Surrogate-model predictions (not first-principles results)

Formula & Method & Remark & Elastic modulus [GPa] \\
\hline
a-Si$_{31.7}$Mg$_{5.6}$O$_{50.2}$N$_{12.5}$ & ML-r2SCAN+rVV10 & a learned potential made the glass & 102 \\
a-In$_{27.2}$Al$_{10.5}$Zn$_{2.8}$O$_{59.4}$ & ML-r2SCAN+rVV10 & a learned potential made the glass & 113 \\
a-Si$_{32.9}$Mg$_{6.7}$O$_{36.2}$N$_{24.2}$ & ML-r2SCAN+rVV10 & a learned potential made the glass & 140 \\
amorphous Ti74Si26 oxide & ML-r2SCAN+rVV10 & a learned potential made the glass & 97 \\
amorphous Sb65Sn19Zn11Zr5 oxide & ML-r2SCAN+rVV10 & a learned potential made the glass & 98 \\
a-In$_{32}$Zn$_7$Sn$_2$O$_{59}$ & ML-r2SCAN+rVV10 & a learned potential made the glass & 108 \\
amorphous As19Ga15Ge29Te37 & ML-r2SCAN+rVV10 & a learned potential made the glass & 34.5 \\
a-La$_{22.2}$Si$_{12.2}$Hf$_{2.6}$O$_{63}$ & ML-r2SCAN+rVV10 & a learned potential made the glass & 81 \\